Estimates for ideal, clean interfaces

We ran surrogate r2SCAN+rVV10 on hexagonal GaN (10-10) grown on orthorhombic MgSiN<sub>2</sub> (010) and found that its ideal work of separation is 1.75 J/m².

We ran surrogate r2SCAN+rVV10 on AlB2-type ThNi<sub>2</sub> (0001) grown on orthorhombic Co<sub>2</sub>Si (100) and found that its ideal work of separation is 4.64 J/m².

We ran surrogate r2SCAN+rVV10 on trigonal Co<sub>2</sub>AlSi<sub>2</sub> (0001) grown on AuCu3-type TmIn<sub>3</sub> (111) and found that its ideal work of separation is 2.18 J/m².

We ran surrogate r2SCAN+rVV10 on cubic Cu<sub>3</sub>Au (110) grown on M-LiTa<sub>3</sub>O<sub>8</sub> (110) (remark: this method failed a lab check: work of separation) and found that its ideal work of separation is 0.75 J/m².

We ran surrogate r2SCAN+rVV10 on P6/mmm ZrB2(0001) on P4/mmm CuAu(101) and found that its ideal work of separation is 3.8 J/m².

We ran surrogate r2SCAN+rVV10 on CsCl-type HoHg (110) grown on fcc Co (110) and found that its ideal work of separation is 3.05 J/m².

When Im-3m Fe(110) on Fddd Ag2SeO4(001) is calculated with surrogate r2SCAN+rVV10 (remark: this method failed a lab check: work of separation), the ideal work of separation is 3.12 J/m².

We ran surrogate r2SCAN+rVV10 on C15 YRh<sub>2</sub> (110) grown on tetragonal BaWO<sub>4</sub> (112) (remark: this method failed a lab check: work of separation) and found that its ideal work of separation is 1.17 J/m².

We ran surrogate r2SCAN+rVV10 on fcc Ni (111) grown on fluorite CaF<sub>2</sub> (111) (remark: this method failed a lab check: work of separation) and found that its ideal work of separation is 0.57 J/m².

We ran surrogate r2SCAN+rVV10 on P4/mmm NbIr(100) on Immm CsS(011) (remark: this method failed a lab check: work of separation) and found that its ideal work of separation is 1.63 J/m².

We ran surrogate r2SCAN+rVV10 on I4/mcm Nb5Si3(100) on Fm-3m LaTe(100) and found that its ideal work of separation is 2.06 J/m².

When orthorhombic Sb<sub>2</sub>S<sub>3</sub> (100) grown on tetragonal WO<sub>3</sub> (001) is calculated with surrogate r2SCAN+rVV10, the ideal work of separation is 0.21 J/m².

When Fm-3m LaS(100) on Fd-3m YNi2(100) is calculated with surrogate r2SCAN+rVV10, the ideal work of separation is 1.68 J/m².

We ran surrogate r2SCAN+rVV10 on Pa-3 PtP2(110) on Fm-3m KBr(110) and found that its ideal work of separation is 0.45 J/m².

We ran surrogate r2SCAN+rVV10 on L12 HfIr<sub>3</sub> (110) grown on cubic BAs (110) (remark: this method failed a lab check: work of separation) and found that its ideal work of separation is 4.09 J/m².

We ran surrogate r2SCAN+rVV10 on P-3m1 BaMg2P2(0001) on Fm-3m SrO(100) and found that its ideal work of separation is 1.13 J/m².